triclinic BaBi2B4O10 (P-1) was studied in ML-r2SCAN shifted to the HSE06 gap, where its photon energy at which the direct absorption coefficient reaches 1 μm⁻¹ equals 5.0 eV.
Within ML-DFT (r2SCAN), tetragonal Mo2Pd9Ag (P4/mmm) is found to have a compressional wave velocity of 5.1 km/s.
Within ML-DFT (r2SCAN), hexagonal HoPdPb (P63mc) is found to have a CIELAB lightness of 76.
trigonal Mg3Cd4In9Sn8 (P-3m1) was studied in ML-DFT (r2SCAN), where its Debye-averaged speed of sound equals 1.3 km/s.